Estimated by a model fitted to DFT

compound & system & theory & result \\
\hline
rutile GeO2 & hydrogen interstitial next to an extra, interstitial hydrogen atom & ML-predicted HSE06 & binding energy of the neutral pair 0.23 eV \\
2H-AlN & vacancy left by a missing N atom and the Ag_Al substitutional defect on neighbouring sites & estimated HSE06 & binding energy (positive if they attract) (between neutral defects) 5.87 eV \\
bixbyite Sc2O3 & Ca_Sc-Co_i pair & surrogate HSE06 & binding energy (positive if they attract) (Ca_Sc(-1) + Co_i(+3) → Ca_Sc–Co_i(+2)) 1.11 eV \\
4H-SiC & As substituting for Si paired with substitutional Mg on the Si sublattice & ML-predicted HSE06 & defect-pair binding energy for As_Si(+1) + Mg_Si(0) → As_Si–Mg_Si(+1) 0.17 eV \\